Machine-learning estimates, not calculations

## Cr (110)/TiAl-ended Ti3AlN (001) (antiperovskite structure)
estimated r2SCAN+rVV10 results
remark: this method has passed no lab check, and failed one on pairs that react
work of separation: 3.27 J m-2

## Fd-3m LaRu2(110) on Fm-3m ScB12(110)
estimated r2SCAN+rVV10 results
work of separation: 5.07 J m-2

## Ir3Ge7 (100) (Im-3m) grown on CoO (100) (Fm-3m)
estimated r2SCAN+rVV10 results
remark: this method failed a lab check: work of separation
work of separation: 0.99 J m-2

## SrAgP (10-14) (P63/mmc) grown on SrS2 (112) (I4/mcm)
estimated r2SCAN+rVV10 results
work of separation: 0.98 J m-2

## P63/mmc TaS2(0001) on Pnma PrScO3(001)
estimated r2SCAN+rVV10 results
remark: this method failed a lab check: work of separation
work of separation: 0.97 J m-2

## Be (10-10) (P63/mmc) grown on AlN (11-20) (P63mc)
estimated r2SCAN+rVV10 results
remark: this method failed a lab check: work of separation
work of separation: 2.11 J m-2

## Ni3Si (111) (Pm-3m) grown on BaF2 (111) (Fm-3m)
estimated r2SCAN+rVV10 results
remark: this method failed a lab check: work of separation
work of separation: 0.63 J m-2

## V3Sb (100) (Pm-3n) grown on K2SnCl6 (100) (Fm-3m)
estimated r2SCAN+rVV10 results
remark: this method failed a lab check: work of separation
work of separation: 1.19 J m-2

## I41/amd ThCl4(101) on Cmcm BaPdS2(110)
estimated r2SCAN+rVV10 results
work of separation: 0.3 J m-2

## La (0001) (P63/mmc) grown on TiGa3 (101) (I4/mmm)
estimated r2SCAN+rVV10 results
work of separation: 2.8 J m-2

## TiAl3 (001) (I4/mmm) grown on YCuS2 (100) (Pnma)
estimated r2SCAN+rVV10 results
remark: this method failed a lab check: work of separation
work of separation: 1.33 J m-2

## Sb2Te (0001) (P-3m1) grown on LaCd (110) (Pm-3m)
estimated r2SCAN+rVV10 results
work of separation: 1.37 J m-2

## CuZn (110)/PtCoO2 (11−20) (delafossite structure)
estimated r2SCAN+rVV10 results
remark: this method has passed no lab check, and failed one on pairs that react
work of separation: 2.35 J m-2

## PdGe (011) (Pnma) grown on Ta (110) (Im-3m)
estimated r2SCAN+rVV10 results
work of separation: 3.51 J m-2

## Pca21 HfO2(110) on P4/mbm KAlF4(001)
estimated r2SCAN+rVV10 results
work of separation: 0.63 J m-2

## In (101) (I4/mmm) grown on ScPO4 (100) (I41/amd)
estimated r2SCAN+rVV10 results
remark: this method failed a lab check: work of separation
work of separation: 0.43 J m-2

## LaSF (101) (P4/nmm) grown on BiOBr (001) (P4/nmm)
estimated r2SCAN+rVV10 results
work of separation: 0.45 J m-2

## Pm-3m YbIn(111) on Pm-3m LaZn(111)
estimated r2SCAN+rVV10 results
work of separation: 2.52 J m-2

## NdMg2 (100) (Fd-3m) grown on YMg (100) (Pm-3m)
estimated r2SCAN+rVV10 results
work of separation: 1.91 J m-2

## P-3m1 La2O3(01-11) on R-3m NaN3(01-12)
estimated r2SCAN+rVV10 results
work of separation: 0.57 J m-2

## Sr (10-11) (P63/mmc) grown on WP2 (111) (Cmc21)
estimated r2SCAN+rVV10 results
work of separation: 2.42 J m-2

## MgF2 (110) (P42/mnm) grown on CuInTe2 (001) (I-42d)
estimated r2SCAN+rVV10 results
work of separation: 0.38 J m-2

## CoAl (110) (Pm-3m) grown on ZnGa2O4 (100) (Fd-3m)
estimated r2SCAN+rVV10 results
remark: this method failed a lab check: work of separation
work of separation: 2.41 J m-2

## MoS2 (0001) (P63/mmc) grown on Ag2SiS3 (10-1) (P21/c)
estimated r2SCAN+rVV10 results
work of separation: 0.22 J m-2